Estimated by a model fitted to DFT

Within ML-r2SCAN+rVV10, the La2O2S(01-11) (P-3m1)/BaMg2Sb2(10-11) (P-3m1) interface is found to have an interface separation energy of 0.68 J/m².

the BaSnF6(10-10) (R-3)/TlF(100) (Pbcm) interface was studied in ML-r2SCAN+rVV10, where its interface separation energy equals 0.21 J/m².

the Sr2PdO3(001) (Immm)/SrIn2P2(0001) (P63/mmc) interface was studied in ML-r2SCAN+rVV10, where its interface separation energy equals 0.94 J/m².

the Ti2AlC(0001) (P63/mmc)/TaB(010) (Cmcm) interface was studied in ML-r2SCAN+rVV10, where its interface separation energy equals 5.36 J/m².

the Nb(110) (Im-3m)/RbCl(110) (Fm-3m) interface was studied in ML-r2SCAN+rVV10 (remark: this method failed a lab check: work of separation), where its interface separation energy equals 0.46 J/m².

Within ML-r2SCAN+rVV10, the Co2Al9(001) (P21/c)/RbN3(001) (I4/mcm) interface (remark: this method failed a lab check: work of separation) is found to have an interface separation energy of 0.92 J/m².

the Mo2N(101) (I41/amd)/Ti3Al(0001) (P63/mmc) interface was studied in ML-r2SCAN+rVV10, where its interface separation energy equals 4.46 J/m².

the RuAl(111) (Pm-3m)/V2AlC(0001) (P63/mmc) interface was studied in ML-r2SCAN+rVV10, where its interface separation energy equals 5.34 J/m².